the ZnCdSe (Zn fraction 0.375)/In0.5Al0.125Ga0.375As interface, coherently strained to (001)-oriented InP was studied in ML-HSE06 with spin–orbit coupling (remark: this method failed a lab check), where its hole barrier from Zn0.375Cd0.625Se into In0.5Al0.125Ga0.375As equals -0.7 eV.
Within ML-HSE06 with spin–orbit coupling, the CdSe/InAs0.6875P0.0625Sb0.25 interface, coherently strained to (110)-oriented GaSb (remark: this method failed a lab check) is found to have a hole barrier from CdSe into InAs0.6875P0.0625Sb0.25 of -1.1 eV.
Within ML-HSE06 with spin–orbit coupling, the InGaP (In fraction 0.4375)/InGaP (In fraction 0.75) interface, coherently strained to (110)-oriented In0.125Ga0.875Sb (remark: this method failed a lab check) is found to have a hole barrier from In0.4375Ga0.5625P into In0.75Ga0.25P of 0.1 eV.
Within ML-HSE06 with spin–orbit coupling, CdTe/Cd0.1875Mg0.8125S0.25Se0.75 on ZnTe(110) (remark: this method failed a lab check) is found to have a hole barrier from CdTe into Cd0.1875Mg0.8125S0.25Se0.75 of 1.7 eV.
ZnS0.8125Te0.1875/Al0.375Ga0.625P on GaAs0.625P0.375(001) was studied in ML-HSE06 with spin–orbit coupling (remark: this method failed a lab check), where its hole barrier from ZnS0.8125Te0.1875 into Al0.375Ga0.625P equals -0.3 eV.
the Cd0.0625Mg0.9375Se0.9375Te0.0625/InAs interface, coherently strained to (110)-oriented InP was studied in ML-HSE06 with spin–orbit coupling (remark: this method failed a lab check), where its hole barrier from Cd0.0625Mg0.9375Se0.9375Te0.0625 into InAs equals -1.7 eV.
Within ML-HSE06 with spin–orbit coupling, In0.1875Al0.8125Sb/Zn0.5Cd0.5Se on GaSb(110) (remark: this method failed a lab check) is found to have a hole barrier from In0.1875Al0.8125Sb into Zn0.5Cd0.5Se of 1.3 eV.
Within ML-HSE06 with spin–orbit coupling, the ZnO/In0.375Al0.1875Ga0.4375N interface, coherently strained to (0001)-oriented Al0.1875Ga0.8125N (remark: this method failed a lab check) is found to have a hole barrier from ZnO into In0.375Al0.1875Ga0.4375N of -0.1 eV.
Within ML-HSE06 with spin–orbit coupling, the CdSeTe (Te fraction 0.875)/HgCdTe (Hg fraction 0.625) interface, coherently strained to (001)-oriented CdTe (remark: this method failed a lab check) is found to have a hole barrier from CdSe0.125Te0.875 into Hg0.625Cd0.375Te of -0.3 eV.
the Al0.4375Ga0.5625As0.75P0.25/InAlP (In fraction 0.75) interface, coherently strained to (001)-oriented GaAs was studied in ML-HSE06 with spin–orbit coupling (remark: this method failed a lab check), where its hole barrier from Al0.4375Ga0.5625As0.75P0.25 into In0.75Al0.25P equals 0.2 eV.
Within ML-HSE06 with spin–orbit coupling, the GaAsSb (Sb fraction 0.4375)/ZnMgSe (Zn fraction 0.75) interface, coherently strained to (001)-oriented InP (remark: this method failed a lab check) is found to have a hole barrier from GaAs0.5625Sb0.4375 into Zn0.75Mg0.25Se of 1.4 eV.
the ZnO/MgZnO (Mg fraction 0.0625) interface, coherently strained to (0001)-oriented Al0.75Ga0.25N was studied in ML-HSE06 with spin–orbit coupling (remark: this method failed a lab check), where its hole barrier from ZnO into Mg0.0625Zn0.9375O equals 0.0 eV.
the In0.4375Al0.4375Ga0.125Sb/InAsP (P fraction 0.25) interface, coherently strained to (001)-oriented InAs0.375P0.625 was studied in ML-HSE06 with spin–orbit coupling (remark: this method failed a lab check), where its hole barrier from In0.4375Al0.4375Ga0.125Sb into InAs0.75P0.25 equals 0.8 eV.
the GaSb/InAsSb (Sb fraction 0.25) interface, coherently strained to (001)-oriented InAs was studied in ML-HSE06 with spin–orbit coupling (remark: this method failed a lab check), where its hole barrier from GaSb into InAs0.75Sb0.25 equals 0.3 eV.
the InGaN (In fraction 0.6875)/InGaP (In fraction 0.5) interface, coherently strained to (001)-oriented InP was studied in ML-HSE06 with spin–orbit coupling (remark: this method failed a lab check), where its hole barrier from In0.6875Ga0.3125N into In0.5Ga0.5P equals 0.0 eV.
Within ML-HSE06 with spin–orbit coupling, Al0.5Ga0.5Sb/In0.6875Al0.3125As0.875Sb0.125 on GaSb(001) (remark: this method failed a lab check) is found to have a hole barrier from Al0.5Ga0.5Sb into In0.6875Al0.3125As0.875Sb0.125 of 0.3 eV.
Within ML-HSE06 with spin–orbit coupling, the AlGaSb (Al fraction 0.1875)/InGaP (In fraction 0.625) interface, coherently strained to (001)-oriented InAs (remark: this method failed a lab check) is found to have a hole barrier from Al0.1875Ga0.8125Sb into In0.625Ga0.375P of 0.6 eV.
Si0.125Ge0.875/Si0.46875Ge0.53125 on Si0.5Ge0.5(001) was studied in ML-HSE06 with spin–orbit coupling (remark: this method failed a lab check), where its hole barrier from Si0.125Ge0.875 into Si0.46875Ge0.53125 equals 0.4 eV.
the GaAs/GaAsP (P fraction 0.625) interface, coherently strained to (110)-oriented Si0.5Ge0.5 was studied in ML-HSE06 with spin–orbit coupling (remark: this method failed a lab check), where its hole barrier from GaAs into GaAs0.375P0.625 equals 0.4 eV.
In0.4375Ga0.5625As/AlAs0.125P0.875 on InP(001) was studied in ML-HSE06 with spin–orbit coupling (remark: this method failed a lab check), where its hole barrier from In0.4375Ga0.5625As into AlAs0.125P0.875 equals 0.6 eV.
the In0.375Ga0.625As0.75P0.25/In0.125Al0.3125Ga0.5625As interface, coherently strained to (110)-oriented GaAs was studied in ML-HSE06 with spin–orbit coupling (remark: this method failed a lab check), where its hole barrier from In0.375Ga0.625As0.75P0.25 into In0.125Al0.3125Ga0.5625As equals 0.1 eV.
the Ge/ZnSeTe (Te fraction 0.1875) interface, coherently strained to (110)-oriented GaAs was studied in ML-HSE06 with spin–orbit coupling (remark: this method failed a lab check), where its hole barrier from Ge into ZnSe0.8125Te0.1875 equals 1.2 eV.
the SiGe (Ge fraction 0.1875)/Si interface, coherently strained to (001)-oriented Si0.03Ge0.97 was studied in ML-HSE06 with spin–orbit coupling (remark: this method failed a lab check), where its hole barrier from Si0.8125Ge0.1875 into Si equals 0.1 eV.
Within ML-HSE06 with spin–orbit coupling, the MgSe/ZnCdS (Zn fraction 0.5) interface, coherently strained to (001)-oriented InP (remark: this method failed a lab check) is found to have a hole barrier from MgSe into Zn0.5Cd0.5S of -0.4 eV.
Hg0.3125Mg0.6875Te/CdS0.1875Te0.8125 on CdTe(001) was studied in ML-HSE06 with spin–orbit coupling (remark: this method failed a lab check), where its hole barrier from Hg0.3125Mg0.6875Te into CdS0.1875Te0.8125 equals -0.2 eV.
the Al0.75Ga0.25As0.5625P0.4375/InAlAs (In fraction 0.625) interface, coherently strained to (001)-oriented GaAs was studied in ML-HSE06 with spin–orbit coupling (remark: this method failed a lab check), where its hole barrier from Al0.75Ga0.25As0.5625P0.4375 into In0.625Al0.375As equals -0.6 eV.
the AlGaSb (Al fraction 0.875)/CdSSe (Se fraction 0.3125) interface, coherently strained to (001)-oriented InAs was studied in ML-HSE06 with spin–orbit coupling (remark: this method failed a lab check), where its hole barrier from Al0.875Ga0.125Sb into CdS0.6875Se0.3125 equals 1.4 eV.
the CdMgSe (Cd fraction 0.3125)/AlAsP (P fraction 0.25) interface, coherently strained to (001)-oriented ZnSe was studied in ML-HSE06 with spin–orbit coupling (remark: this method failed a lab check), where its hole barrier from Cd0.3125Mg0.6875Se into AlAs0.75P0.25 equals -0.8 eV.
Within ML-HSE06 with spin–orbit coupling, the In0.5Al0.5As0.6875Sb0.3125/CdSe interface, coherently strained to (110)-oriented InP (remark: this method failed a lab check) is found to have a hole barrier from In0.5Al0.5As0.6875Sb0.3125 into CdSe of 1.0 eV.
Within ML-HSE06 with spin–orbit coupling, the InAlAs (In fraction 0.1875)/AlAsSb (Sb fraction 0.625) interface, coherently strained to (001)-oriented GaAs (remark: this method failed a lab check) is found to have a hole barrier from In0.1875Al0.8125As into AlAs0.375Sb0.625 of -0.8 eV.
Al0.25Ga0.75P/In0.3125Al0.5625Ga0.125P on GaAs(001) was studied in ML-HSE06 with spin–orbit coupling (remark: this method failed a lab check), where its hole barrier from Al0.25Ga0.75P into In0.3125Al0.5625Ga0.125P equals 0.3 eV.
Within ML-HSE06 with spin–orbit coupling, the SiGe (Ge fraction 0.84375)/Si interface, coherently strained to (110)-oriented AlAs (remark: this method failed a lab check) is found to have a hole barrier from Si0.15625Ge0.84375 into Si of 0.5 eV.